compound  symmetry  case  method  remark  result
V(110)/Li3PO4(010) interface  -  -  ML-r2SCAN+rVV10 with HSE06 band edges  -  electron barrier 3.20 eV
In4LaSr  P-6m2  -  ML-r2SCAN meta-GGA  -  energy of formation -0.61 eV/atom
junction between Hg0.125Cd0.875S0.5625Te0.4375 and In0.625Al0.375As0.8125P0.1875, strained to ZnTe (110)  -  -  ML-HSE06 + spin-orbit coupling  this method failed a lab check  hole barrier from the first layer into the second -0.30 eV
C8H20ClLiO8  C2/c  Li migration by the vacancy mechanism, charge: 3, path: the easiest  ML-r2SCAN on a learned potential's paths  -  migration barrier 0.88 eV
a-Ge4Si18As22Se56  -  -  ML-r2SCAN+D3  a learned potential made the glass  formation energy -0.21 eV/atom
NiCdSi2O6(010)  C2/c  -  ML-r2SCAN+U  -  ionization energy 6.94 eV
Hf10Bi3P5Pd2  C2/m  -  ML-r2SCAN+rVV10  -  shear modulus 58 GPa
Hg3Ag4K2Cl12  Pna2_1  -  ML-r2SCAN meta-GGA  -  estimated band gap 1.72 eV
Pt4Ni3Ta2  C2/m  -  ML-r2SCAN meta-GGA  -  plasma frequency 3.23 eV
monolayer Sb2Te3 on Ti2CCl2  -  -  ML-r2SCAN+rVV10 with HSE06 band edges  this method failed a lab check  electron barrier 0.23 eV
interface between Ta3Sn and ZnO(10-10)  -  -  ML-r2SCAN meta-GGA  -  interface energy -0.18 J/m²
Zn2Rh4MgSi  P4/mmm  -  ML-r2SCAN meta-GGA  -  plasma frequency 5.74 eV
junction between PbTi0.25Ge0.75O3 and AgNbO3, strained to PbSnO3 (001)  -  -  an ML model of a dielectric-dependent hybrid + spin-orbit coupling  this method failed a lab check  hole barrier from the first layer into the second 0.05 eV
Pr2Al3Si5  Ibam  (010) surface  ML-RPBE  -  adsorption energy of N by RPBE -0.55 eV
Al11O15N  P1  substitutional C on the N site (C_N)  ML-r2SCAN with HSE06 band edges  further charges may be stable  transition level above valence band (+1/0) 1.68 eV
FeNiF4(010)  Cmmm  from the bulk band edges  ML-r2SCAN+U  -  ionization energy 5.84 eV
Fm-3m SrSe(100) on R-3m B(10-11)  -  -  ML-r2SCAN+rVV10 with HSE06 band edges  -  valence offset (film less substrate) -1.81 eV
PbCa3S4(114)  Pmmm  from the bulk band edges  ML-r2SCAN+rVV10  -  ionization energy 4.48 eV
Ag6GeO8S  I4_1/amd  substitutional Ga on the Ge site (Ga_Ge)  an ML model of the study of a defect (r2SCAN, against HSE06's band edges)  further charges may be stable  defect's formation energy in mid-gap, under the growth that favours it 1.12 eV
tetragonal SrWO4(112)/hexagonal MoSe2(0001) stack  -  -  ML-r2SCAN+rVV10 with HSE06 band edges  -  valence offset (film less substrate) -2.92 eV
FeTmO3  R-3c  -  ML-HSE06 hybrid DFT  -  electronic permittivity 4.96
Ta2CSe2 (2L)  -  -  ML-r2SCAN+rVV10  this method failed a lab check  work of separation 0.382 J/m²
amorphous Al41Ba37Hf22 oxide  -  -  ML-r2SCAN meta-GGA  a learned potential made the glass  static dielectric constant 12.5
Mn2P4O13  C222_1  -  ML-r2SCAN+U  -  estimated band gap 1.45 eV